Learned estimates of DFT results for possibly hypothetical materials (not calculations).

When a (101)-oriented surface of Mn2BiO2 (space group I4/mmm) is calculated with ML-r2SCAN meta-GGA, the work function is 4.1 eV.
We ran ML-r²SCAN with HSE06 band edges on Cl on O's site in GaAlO3 (space group R32) (remark: further charges may be stable) and found that its transition level above valence band (+1/0) is 5.8 eV.
When melt-quenched amorphous Si31.1Al7.3O38.8N22.8 is calculated with an ML model of a learned potential, the density is 2.7 g/cm³.
When melt-quenched amorphous hafnium-arsenic-sulfur (9 at.% Hf, 14 at.% As and 77 at.% S) is calculated with ML-r²SCAN+rVV10 (remark: a learned potential made the glass), the density is 3.0 g/cm³.
When PdZn/diamond(110) is calculated with ML-r2SCAN meta-GGA, the interface energy is 4.8 J/m².
When Na3ScV3BiO12 (space group P2_12_12_1) is calculated with ML-HSEsol, the estimated band gap is 4.5 eV.
We ran ML-r²SCAN with HSE06 band edges on a Sb antisite on the Zn site in BaZn2Sb2 (space group Pnma) (remark: further charges may be stable) and found that its transition level above valence band (0/-1) is 0.2 eV.
When melt-quenched amorphous Si17.2Al8.8Ta6.1La6.1O40.7N21 is calculated with ML-r2SCAN meta-GGA (remark: a learned potential made the glass), the formation energy is -2.4 eV/atom.
We ran ML-r²SCAN+rVV10 with HSE06 band edges on Sr2Nb5O9(001) on BeTe(110) (remark: this method failed a lab check) and found that its electron barrier is 0.6 eV.
We ran ML-r2SCAN meta-GGA on amorphous iron-zinc-boron (69 at.% Fe, 11 at.% Zn and 20 at.% B) (remark: a learned potential made the glass) and found that its density is 7.4 g/cm³.
We ran ML-r2SCAN meta-GGA on Ta3Zn2Cr (space group P2/c) and found that its bulk modulus is 170 GPa.
We ran ML-HSE06 hybrid DFT on PdPtSi (space group Pnma) and found that its estimated band gap is 0.0 eV.
When FeTa3(PO4)6 (space group R3) is calculated with ML-r²SCAN+U (remark: without LO-TO splitting), the highest zone-center phonon is 1303 cm⁻¹.
When LaAuN (space group I4/mmm) is calculated with ML-r2SCAN meta-GGA, the shear modulus is 36 GPa.
We ran ML-r2SCAN meta-GGA on TiCrRhGe (space group I-4m2) and found that its plasma frequency is 2.2 eV.
We ran ML-r²SCAN+rVV10 on a film of YSi(001) on NiMnSb(111), lattice match 2 (remark: this method failed a lab check) and found that its work of separation is 2.6 J/m².
We ran ML-r2SCAN meta-GGA on ZrTaTe4 (space group P-3m1) and found that its shear modulus is 18 GPa.
We ran ML-r²SCAN with HSE06 band edges on F vacancy in PtInF7 (space group P21/c) (remark: further charges may be stable) and found that its transition level above valence band (+1/0) is 1.2 eV.
We ran ML-r2SCAN meta-GGA on BaMnCd4Br12 (space group C2/c) and found that its hole mass is 6 m_e.
When CaScZnSbO6 (space group Pc) is calculated with ML-r2SCAN meta-GGA, the shear modulus is 74 GPa.
When CdAgYS3 (space group P2_1/m) is calculated with ML-r²SCAN and r²SCAN+rVV10, the electronic permittivity is 6.2.
When Sr3TaN4 (space group C2/m) is calculated with ML-r2SCAN meta-GGA, the estimated band gap is 1.2 eV.
We ran ML-r²SCAN with HSE06's shift on melt-quenched amorphous Ta-Ti-Pb-O (cation ratio Ta:Ti:Pb = 47:29:24) (remark: a learned potential made the glass; this method failed a lab check) and found that its estimated Tauc gap is 4.0 eV.
When ZrTi4N5 (space group I4/m) is calculated with ML-DFT (PBEsol), the bulk modulus is 290 GPa.